{"compound": "glassy TaGeOxNy (Ta:Ge = 73:27, O:N = 75:25)", "method": "ML-r²SCAN+rVV10", "remark": "a learned potential made the glass", "dens. [g/cm³]": 7.31}
{"compound": "RuSn4(11-21) surface", "space_group": "#191", "method": "ML-r²SCAN", "surface energy per unit area [J/m2]": 0.76}
{"compound": "glassy Al0.6Ta0.25Si0.15O1.825", "method": "ML-r²SCAN", "remark": "a learned potential made the glass", "estimated bandgap with tail states [eV]": 3.88}
{"compound": "HfMg7C8N16", "space_group": "Pnna", "method": "ML-r²SCANh", "high-frequency relative permittivity": 3.50}
{"compound": "glassy Hf0.71Al0.2Zr0.09O1.9", "method": "ML-r²SCAN+rVV10", "remark": "a learned potential made the glass", "formation energy per atom [eV per atom]": -3.64}
{"compound": "glassy As0.41Se0.08S0.51", "method": "ML-r²SCAN+D3", "remark": "a learned potential made the glass", "formation energy per atom [eV per atom]": -0.05}
{"compound": "NbCrFe", "space_group": "Imma", "system": "(001) surface", "method": "ML-r²SCAN", "surface energy per unit area [J/m2]": 2.83}
{"compound": "MoO2(001) (P42/mnm) deposited on MgO(100) (Fm-3m), coincidence cell 2", "method": "ML-r²SCAN+rVV10 with HSE06 band edges", "remark": "this method failed a lab check", "E_c − E_F at the interface [eV]": 3.47}
{"compound": "In0.375Al0.625As/AlAs0.125P0.875 interface grown on GaAs(001)", "method": "ML-HSE06 + spin-orbit coupling", "remark": "this method failed a lab check", "conduction-band edge of AlAs0.125P0.875 above that of In0.375Al0.625As [eV]": -0.51}
{"compound": "Zn3GaCu2Au", "space_group": "#43", "method": "ML-PBEsol", "bulk resistivity at room temperature [micro-ohm cm]": 10.4}
{"compound": "Na4HfS4", "space_group": "#114", "method": "ML-r²SCAN", "modulus of rigidity [GPa]": 12.0}
{"compound": "amorphous Zn52Sb28Si20 oxide", "method": "ML-r²SCAN", "remark": "a learned potential made the glass", "static k value": 11.6}
{"compound": "Ag2BiO(BO3)", "space_group": "#147", "method": "ML-r²SCAN", "estimated energy gap [eV]": 1.93}
{"compound": "LiTi63(011) surface", "space_group": "#42", "method": "ML-r²SCAN", "surface energy per unit area [J/m2]": 2.06}
{"compound": "Zr2Sc6MnSi5Ni4", "space_group": "P4mm", "system": "Ni migration by the vacancy mechanism, path: the easiest", "method": "ML-r²SCAN on a learned potential's paths", "migration barrier [eV]": 1.36}
{"compound": "Zn3GaO4(213) surface", "space_group": "#121", "method": "ML-r²SCAN", "surface energy per unit area [J/m2]": 0.65}